ML-r²SCAN gives CdAs2 (I4_122, #98) (temperature: 300 K) a phonon thermal conductivity of 3.4 W/mK.

ML-r²SCAN predicts that Cu2Ta4O11 (C2/c, #15) (temperature: 300 K) has a phonon thermal conductivity of 1.5 W/mK.

ML-r²SCAN+U predicts that AlWO4 (Cmmm, #65) (temperature: 300 K) has a phonon thermal conductivity of 25 W/mK.

ML-r²SCAN+rVV10 predicts that K2SnAs2 (Ibam, #72) (temperature: 300 K) has a phonon thermal conductivity of 1.0 W/mK.

ML-r²SCAN gives Sc2TiO5 (Pnma, #62) (temperature: 300 K) a phonon thermal conductivity of 4 W/mK.

ML-r²SCAN predicts that Ca5CoCuSn2S10 (P2_1/m, #11) (temperature: 300 K) has a phonon thermal conductivity of 1.0 W/mK.

ML-r²SCAN+U predicts that SbO(OH) (P2_1/c, #14) (temperature: 300 K) has a phonon thermal conductivity of 3.0 W/mK.

ML-r²SCAN+U gives CaSc2O4 (Imma, #74) (temperature: 300 K) a phonon thermal conductivity of 12 W/mK.

ML-r²SCAN predicts that Y3ScW4N12 (Pna2_1, #33) (temperature: 300 K) has a phonon thermal conductivity of 4 W/mK.

ML-r²SCAN predicts that MgTa2O6 (P21/c) (at 300 K) has a phonon thermal conductivity of 6 W/mK.

ML-r²SCAN+U gives Zn2Pt3O8 (C2/m, #12) (temperature: 300 K) a phonon thermal conductivity of 23 W/mK.

ML-r²SCAN gives CaZn2(PO4)2 (P-1, #2) (temperature: 300 K) a phonon thermal conductivity of 2.3 W/mK.